# Learned estimates of DFT results (not simulated directly)

- LaIn on amorphous ZrO2: ML-r²SCAN (remark: a learned potential made the glass) unrelaxed interfacial separation energy per unit area 3.1 J m-2
- NbPt on amorphous HfO2 with 2 O/nm² between them: ML-r²SCAN (remark: a learned potential made the glass) unrelaxed interfacial separation energy per unit area 3.4 J m-2
- In$_{3}$Mn/hafnium silicate gate stack: ML-r²SCAN (remark: a learned potential made the glass) unrelaxed interfacial separation energy per unit area 0.3 J m-2
- Cd$_{3}$Tc/hafnium oxide gate stack: ML-r²SCAN (remark: a learned potential made the glass) unrelaxed interfacial separation energy per unit area 0.6 J m-2
- Hf3Os on amorphous SiO2: ML-r²SCAN (remark: a learned potential made the glass) unrelaxed interfacial separation energy per unit area 2.9 J m-2
- crystalline Pd3Ir on amorphous ZrO2: ML-r²SCAN (remark: a learned potential made the glass) unrelaxed interfacial separation energy per unit area 1.3 J m-2
- AuSr/zirconia gate stack, with 2 O/nm² at the interface: ML-r²SCAN (remark: a learned potential made the glass) unrelaxed interfacial separation energy per unit area 2.6 J m-2
- Be$_{3}$Ir/hafnium silicate gate stack, with 2 O/nm² at the interface: ML-r²SCAN (remark: a learned potential made the glass) unrelaxed interfacial separation energy per unit area 2.7 J m-2
- crystalline AlTiN2 on amorphous ZrO2: ML-r²SCAN (remark: a learned potential made the glass) unrelaxed interfacial separation energy per unit area 2.4 J m-2
- largely disordered LuNb on amorphous Al2O3: ML-r²SCAN (remark: a learned potential made the glass) unrelaxed interfacial separation energy per unit area 4.4 J m-2
- largely disordered hafnium monosilicide/zirconia gate stack: ML-r²SCAN (remark: a learned potential made the glass) unrelaxed interfacial separation energy per unit area 2.9 J m-2
- crystalline Zn3ZrN4 on amorphous Al2O3: ML-r²SCAN (remark: a learned potential made the glass) unrelaxed interfacial separation energy per unit area 2.0 J m-2
- largely disordered PdSr on amorphous ZrO2 with 2 O/nm² between them: ML-r²SCAN (remark: a learned potential made the glass) unrelaxed interfacial separation energy per unit area 3.2 J m-2
- OsTa on amorphous HfO2: ML-r²SCAN (remark: a learned potential made the glass) unrelaxed interfacial separation energy per unit area 3.4 J m-2
- Cr3Cu on amorphous SiO2: ML-r²SCAN (remark: a learned potential made the glass) unrelaxed interfacial separation energy per unit area 0.9 J m-2
- BiV/alumina gate stack: ML-r²SCAN (remark: a learned potential made the glass) unrelaxed interfacial separation energy per unit area 0.2 J m-2
- largely disordered LaY on amorphous ZrO2 with 2 O/nm² between them: ML-r²SCAN (remark: a learned potential made the glass) unrelaxed interfacial separation energy per unit area 4.8 J m-2
- Ca3V on amorphous Al2O3 with 7 O/nm² between them: ML-r²SCAN (remark: a learned potential made the glass) unrelaxed interfacial separation energy per unit area 2.4 J m-2
- TiZn on amorphous HfO2: ML-r²SCAN (remark: a learned potential made the glass) unrelaxed interfacial separation energy per unit area 2.7 J m-2
- Tc3Pt on amorphous Al2O3: ML-r²SCAN (remark: a learned potential made the glass) unrelaxed interfacial separation energy per unit area 1.9 J m-2
- TaSi on amorphous ZrO2: ML-r²SCAN (remark: a learned potential made the glass) unrelaxed interfacial separation energy per unit area 2.0 J m-2
- nickel antimonide/alumina gate stack, with 2 O/nm² at the interface: ML-r²SCAN (remark: a learned potential made the glass) unrelaxed interfacial separation energy per unit area 1.0 J m-2
- Ru$_{3}$Tl/alumina gate stack: ML-r²SCAN (remark: a learned potential made the glass) unrelaxed interfacial separation energy per unit area 0.5 J m-2
- TiV/alumina gate stack, with 2 O/nm² at the interface: ML-r²SCAN (remark: a learned potential made the glass) unrelaxed interfacial separation energy per unit area 3.3 J m-2